Estimates, from a fitted model

compound | ML-estimated shear modulus [GPa]
I4/mmm Dy2BaAl2O7 | 100
GeB4 | 140
Os2As3 | 110
Ba0.92Sr0.08LiF3 | 44
Mg3Sb1.98Te0.02 | 15
Mn3Si0.4Sb0.6 | 52
BeRbCl3 | 6.8
In5.52Al0.48S7 | 19
TaNb0.9Cr2Sb0.1O8 (No. 136) | 110
CrSO6 | 12
Ba0.92Ni4Sn8.05Sb3.95 | 41
Al0.8Co6.08Ni0.24W0.88 (No. 221) | 100
Mg0.5Ca0.5F2 | 36
Nb2GeS6 | 28
K3HoP2O8 | 31
Pb0.88Sn0.12Br2 | 7.4
Au4Al3 | 39
Nd2O5Ge | 50
I4/mmm VSn3 | 42
Ru0.25Co0.75 | 90
Al3Mn12C5 | 90
Cd2Ge | 26
V0.95P0.05CoO4 | 55
Re3P7 | 140
Al6As (No. 166) | 37
Sn2Cd2GdSb5 | 22
Yb0.94Er0.06Si1.67 | 52
Ti2SiC | 120
NaSiNO | 64
Al0.184Ga0.616Co6.32W0.88 | 90
Ni3.04Cl0.088I0.792Dy0.08 | 36
Ti12Ho | 44